Estimates, from a fitted model

Table. ML-estimated energy of formation [eV/atom].
AgH2N (I-4, #82) is 0.07
PdN2O6 is -0.33
Al2Zn3Se3O15 is -1.7
Mg3CrSb3 is -0.34
magnesium hexafluoroantimonate is -2.6
CaFe2 is 0.06
Ga0.96Bi0.04 is -0.04
Sm0.9Er0.1CoO2.982 is -2.6
MnSc2O4 (Fd-3m, #227) is -3.4
SiW3 is -0.13
Sn0.94P1.06 is -0.15
Cs2HgBiSeCl5 is -1.3
RbMoO3 is -2.1
PtMn2 is -0.39
Cd2O6 is -0.53
Li2Te6Cu2Se3 is -0.32
DyCu1.71Ga10.29 is -0.24
SmAgSn is -0.62
dichlorine tetroxide is 0.02
phosphorus pentachloride is -0.75
bismuth monosulfide is -0.30
BiAsO3 is -1.4
Co0.24O2Ru0.76 is -1.1
P2Cl is -0.39
Sr7Ge6 is -0.64
Eu2Te3 is -1.6
NaSi2P3 is -0.41
Ge2PdO6 is -1.4
KDyF4 is -4.0
Ge1.01S0.1Te0.9 is -0.22
W0.49Mo0.51B2 (P63/mmc, #194) is -0.39
Bi4Yb2O9 is -2.2